Machine-learning estimates, not calculations

Crystal & Method & Interfacial work of separation [J/m2] \\
\hline
Pm-3m YbIn(110) on I41md TaP(001) & surrogate r2SCAN+rVV10 & 3.1 \\
Pbam Y$_4$C$_5$(010)/I4/m Ti$_5$Te$_4$(100) & surrogate r2SCAN+rVV10 & 1.3 \\
P6$_3$mc PbI$_2$(0001) [4H polytype]/P6$_3$22 BaAl$_2$O$_4$(0001) & surrogate r2SCAN+rVV10 & 0.3 \\
Fd-3m ScNi2(110) on I4/mcm Mo5Si3(110) & surrogate r2SCAN+rVV10 & 4.5 \\